{"formula": "MnRuIn", "sg": "P-62m", "xc": "ML-r²SCAN", "magnetisation [T]": 0.003}
{"formula": "BeMoSiO6", "sg": "P-1", "xc": "ML-r²SCAN", "vibrational free energy (298 K) [meV/atom]": 72}
{"formula": "Ca4AuTe2S", "sg": "P2/m", "xc": "ML-r2SCAN+rVV10", "bulk over shear modulus": 1.91}
{"formula": "Pr7Mo7O30", "sg": "R-3", "case": "at 300 K", "xc": "ML-r2SCAN+U", "lattice thermal conductivity in 100 nm grains [W/(m K)]": 1.64}